Estimated by a model fitted to DFT

We ran ML-r2SCAN+rVV10 on P-62m TaN(10-10) on Cmcm Ta3N5(001) (remark: this method failed a lab check: work of separation) and found that its ideal work of separation is 3.67 J m-2. We ran ML-r2SCAN+rVV10 on I4/mmm WSi2(001) on P-3m1 SrMg2N2(10-11) (remark: this method failed a lab check: work of separation) and found that its ideal work of separation is 1.25 J m-2. We ran ML-r2SCAN+rVV10 on TiAl (110) (P4/mmm)/Ni3P (100) (I-4) and found that its ideal work of separation is 3.76 J m-2. We ran ML-r2SCAN+rVV10 on Mn2Au (001) (I4/mmm)/CrSBr (001) (Pmmn) (remark: this method failed a lab check: work of separation) and found that its ideal work of separation is 0.57 J m-2. We ran ML-r2SCAN+rVV10 on La (111) bonded to ZnF2 (110) (remark: this method failed a lab check: a work of adhesion's change between two substrates) and found that its ideal work of separation is 2.15 J m-2. When Au (100) (Fm-3m)/CrSb (10-10) (P6_3/mmc) is calculated with ML-r2SCAN+rVV10, the ideal work of separation is 1.91 J m-2. When CuPd (110) bonded to WO3 (−101) is calculated with ML-r2SCAN+rVV10 (remark: this method failed a lab check: a work of adhesion's change between two substrates), the ideal work of separation is 0.7 J m-2. We ran ML-r2SCAN+rVV10 on Al2O3 (01-12) (R-3c)/Sr3P2O8 (0001) (R-3m) and found that its ideal work of separation is 1.24 J m-2. We ran ML-r2SCAN+rVV10 on InF3 (10-14) (R-3c)/K2Pt (110) (Fm-3m) and found that its ideal work of separation is 1.72 J m-2. We ran ML-r2SCAN+rVV10 on 4H SiC (10-10)/KPrTe2 (10-14) (R-3m) and found that its ideal work of separation is 1.14 J m-2. We ran ML-r2SCAN+rVV10 on Co (111) (Fm-3m)/Pd2B (110) (Pnnm) and found that its ideal work of separation is 2.92 J m-2. We ran ML-r2SCAN+rVV10 on Hf3Al3C5 (0001) (P6_3/mmc)/Ni2B (101) (I4/mcm) and found that its ideal work of separation is 3.89 J m-2. We ran ML-r2SCAN+rVV10 on LaFeO3 (100) (Pnma)/Bi2SiO5 (110) (Cmc2_1) and found that its ideal work of separation is 1.4 J m-2. We ran ML-r2SCAN+rVV10 on Im-3m Na(110) on Fm-3m NbN(100) and found that its ideal work of separation is 0.67 J m-2. We ran ML-r2SCAN+rVV10 on SrHfO3 (010) (Pnma)/AlInAs2 (112) (P-4m2) [zincblende (110)] and found that its ideal work of separation is 1.03 J m-2. When NaCl (100) (Fm-3m)/Zn3P2 (001) (P4_2/nmc) is calculated with ML-r2SCAN+rVV10, the ideal work of separation is 0.45 J m-2.